At the ML-DFT-r2SCAN level, amorphous Ta64Si27Y9 oxide (remark: a learned potential made the glass) shows a formation energy of -3.0 eV/atom.

At the ML-r2SCAN with HSE06's shift level, a-P6Se67Si10Zr17 (remark: a learned potential made the glass; this method failed a lab check) shows a predicted Tauc bandgap Eg of 1.8 eV.